At the ML-r2SCAN+rVV10 with HSE06 band edges level, 1L-SnSe₂/NiSi₂ (111) (remark: this method failed a lab check) shows an electron injection barrier of 0.02 eV.
According to ML-r2SCAN+rVV10 with HSE06 band edges, monolayer GaSe on Os(0001) (remark: this method failed a lab check) has an electron injection barrier of 0.87 eV.
According to ML-r2SCAN+rVV10 with HSE06 band edges, 1L-ZrS₂/Mo (111) (remark: this method failed a lab check) has an electron injection barrier of 0.53 eV.
According to ML-r2SCAN+rVV10 with HSE06 band edges, 1L-BiOCl/VTe₂ (remark: this method failed a lab check) has an electron injection barrier of 0.18 eV.
According to ML-r2SCAN+rVV10 with HSE06 band edges, 1L-PtSe₂/IrO₂ (110) (remark: this method failed a lab check) has an electron injection barrier of 1.06 eV.
According to ML-r2SCAN+rVV10 with HSE06 band edges, 1L-GeS/Au (111) (remark: this method failed a lab check) has an electron injection barrier of 1.27 eV.
At the ML-r2SCAN+rVV10 with HSE06 band edges level, monolayer TiS3 on RhTe2 (remark: this method failed a lab check) shows an electron injection barrier of 0.52 eV.
According to ML-r2SCAN+rVV10 with HSE06 band edges, 1L-InSe/VSe₂ (remark: this method failed a lab check) has an electron injection barrier of 1.05 eV.
According to ML-r2SCAN+rVV10 with HSE06 band edges, monolayer PdSe2 on Cu(110) (remark: this method failed a lab check) has an electron injection barrier of 0.87 eV.
According to ML-r2SCAN+rVV10 with HSE06 band edges, 1L-BiOI/Y (101̄0) (remark: this method failed a lab check) has an electron injection barrier of -0.72 eV.
According to ML-r2SCAN+rVV10 with HSE06 band edges, 1L-PtS₂/Ru (101̄1) (remark: this method failed a lab check) has an electron injection barrier of 1.42 eV.
According to ML-r2SCAN+rVV10 with HSE06 band edges, 1L-α-In₂Se₃ (octahedral In down)/Bi (0001) (remark: this method failed a lab check) has an electron injection barrier of -0.43 eV.
According to ML-r2SCAN+rVV10 with HSE06 band edges, 1L-α-In₂Se₃ (tetrahedral In down)/Sb (011̄2) (remark: this method failed a lab check) has an electron injection barrier of 0.35 eV.
According to ML-r2SCAN+rVV10 with HSE06 band edges, 1L-WSi₂N₄/HfN (100) (remark: this method failed a lab check) has an electron injection barrier of -0.02 eV.
According to ML-r2SCAN+rVV10 with HSE06 band edges, 1L-ZrS₃/Ru (101̄1) (remark: this method failed a lab check) has an electron injection barrier of 0.12 eV.
According to ML-r2SCAN+rVV10 with HSE06 band edges, 1L-MoSi₂N₄/NiSi₂ (111) (remark: this method failed a lab check) has an electron injection barrier of 0.83 eV.